Surrogate-model predictions

Ga1 N1, complex formed by a Mo dopant on a Ga site and a Na dopant on a Ga site (MoGa–NaGa) by ML-predicted HSE06 => binding energy (positive if they attract) (Mo_Ga(+2) + Na_Ga(-1) → Mo_Ga–Na_Ga(+1)) 2.38 eV
bixbyite In2O3 (Ia-3), N on O's site next to P on In's site by ML-HSE06 (remark: shallow levels aren't counted) => transition level above valence band (+6/+5) 0.19 eV
theta-Al₂O₃ (C2/m, No. 12), complex formed by an As dopant on an Al site and a Si dopant on an Al site (AsAl–SiAl) by estimated HSE06 => binding energy (positive if they attract) (As_Al(-2) + Si_Al(+1) → As_Al–Si_Al(-1)) 1.32 eV
Al1 N1, complex formed by a Be dopant on an Al site and a N self-interstitial (Be_Al–Nᵢ) by ML-predicted HSE06 => binding energy (positive if they attract) (Be_Al(-1) + N_i(+1) → Be_Al–N_i(0)) 1.68 eV
ZrSiO4 (I41/amd), As on O's site next to Zn on Si's site by surrogate HSE06 (remark: shallow levels aren't counted) => transition level above valence band (+4/+3) 1.09 eV
A-type La₂O₃, complex formed by a Cu dopant on a La site and a Si dopant on a La site (CuLa–SiLa) by ML-estimated HSE06 (remark: shallow levels aren't counted) => transition level above valence band (+1/0) 1.48 eV
Mg1 O1, migration of the Fe_Mg–V_Mg pair, charge state -2 by surrogate r2SCAN => migration barrier 1.97 eV
Ca1 F2 (Fm-3m, No. 225), complex formed by an As dopant on a F site and an interstitial Mn atom (As_F–Mnᵢ) by estimated HSE06 => binding energy (positive if they attract) (Fermi level at the conduction band's bottom) -0.11 eV